# Values estimated by a neural network

## SrAu4In3 (R-3m)
ML-r²SCAN results
ratio of absorption cross-section to particle volume for a small sphere suspended in water at wavelengths of 400 to 700 nm: 13 μm²/μm³

## PbNb3Te6 (Pnma, no. 62)
ML-r²SCAN+rVV10 results
universal anisotropy factor AU: 1.4

## TaSb2(10-1) (C2/m) deposited on Ag2O3(010) (Fdd2)
ML-r²SCAN+rVV10 with HSE06 band edges results
remark: this method failed a lab check
hole Schottky barrier: 1.5 eV

## PTeO4 (P21/c)
ML-r²SCAN results
estimated ∂Eg/∂(ln V): -0.7 eV